These calculated values have been blurred a little, so none is exact

diamond cubic Si in Fd-3m, interstitial C atom directly beside substitutional Ge on the Si site by approximate HSE06 → transition level above valence band (+1/0) 0.38 eV